Predictions of a model fitted to DFT for known or invented materials:

1. CaAlZn (space group Pnma): ML-DFT-r2SCAN Young's modulus 87 GPa
2. Li2Hg(HF2)F4 (space group C2/m): ML-DFT-r2SCAN Young's modulus 47 GPa
3. Y4TbS3 (space group No. 139): ML-DFT-PBEsol Young's modulus 110 GPa
4. LiBi2VO6 (space group No. 9): ML-r2SCAN+rVV10 Young's modulus 74 GPa
5. Fr2Rh3 (space group No. 71): ML-DFT-r2SCAN Young's modulus 31 GPa
6. LiZn5Ni24Pd30 (space group No. 12): ML-r2SCAN+U Young's modulus 175 GPa
7. Ir3GaCu2Si3 (space group No. 47): ML-DFT-r2SCAN Young's modulus 218 GPa
8. Ho3Os5 (space group No. 65): ML-DFT-r2SCAN Young's modulus 139 GPa